Estimated by a model fitted to DFT

R-3m PtTe(0001) on Cmcm HfTe5(010) by ML-estimated r2SCAN+rVV10 → work of separation 0.31 J/m²